Properties predicted by machine learning for possibly hypothetical materials

Na3TaTe2S2 (Cmm2) by ML-HSE06 hybrid DFT => electronic part of the relative permittivity (εel) 4.10
Ca5Al2Si3O14 (C2/c) by ML-HSE06 hybrid DFT => electronic part of the relative permittivity (εel) 3.04
Ag2TiSO6 (P41212) by ML-HSE06 hybrid DFT => electronic part of the relative permittivity (εel) 4.00
Ba3Y5Ta3O18 (R3m) by ML-r2SCAN and HSE06 => electronic part of the relative permittivity (εel) 3.96